# Estimates from a network trained on simulations for known or invented materials

1. Dy/3C-SiC(100) metal-semiconductor junction: ML-r²SCAN with HSE06 band edges (remark: this method failed a lab check; 4f levels left out) n-type Schottky barrier 0.4 eV
2. Y5Ge3/diamond(100) metal-semiconductor junction: ML-r²SCAN with HSE06 band edges (remark: this method failed a lab check) n-type Schottky barrier 4.2 eV
3. Cr/Si(111) metal-semiconductor junction, with Se segregated at the interface: ML-r²SCAN with HSE06 band edges (remark: this method failed a lab check) n-type Schottky barrier 0.4 eV
4. IrTe2/O-terminated diamond(111) metal-semiconductor junction: ML-r²SCAN with HSE06 band edges (remark: this method failed a lab check) n-type Schottky barrier 3.8 eV
5. ZrRu/N-terminated diamond(100) metal-semiconductor junction: ML-r²SCAN with HSE06 band edges (remark: this method failed a lab check) n-type Schottky barrier 3.5 eV
6. VCoSi/Ga2AsSb(001) metal-semiconductor junction: ML-r²SCAN with HSE06 band edges (remark: this method failed a lab check) n-type Schottky barrier 0.2 eV
7. RhBi/ZnO(0001) metal-semiconductor junction: ML-r²SCAN with HSE06 band edges (remark: this method failed a lab check) n-type Schottky barrier -0.6 eV
8. MoB/6H-SiC(000-1) metal-semiconductor junction: ML-r²SCAN with HSE06 band edges (remark: this method failed a lab check) n-type Schottky barrier 1.1 eV
9. CaMg2/GaP(100) metal-semiconductor junction: ML-r²SCAN with HSE06 band edges (remark: this method failed a lab check) n-type Schottky barrier 0.8 eV
10. Pd3B/ZnS(001) metal-semiconductor junction: ML-r²SCAN with HSE06 band edges (remark: this method failed a lab check) n-type Schottky barrier 1.5 eV
11. NbB/AlAs(001) metal-semiconductor junction: ML-r²SCAN with HSE06 band edges (remark: this method failed a lab check) n-type Schottky barrier 0.9 eV
12. AuIn2/AlGaAs2(110) metal-semiconductor junction: ML-r²SCAN with HSE06 band edges (remark: this method failed a lab check) n-type Schottky barrier 1.1 eV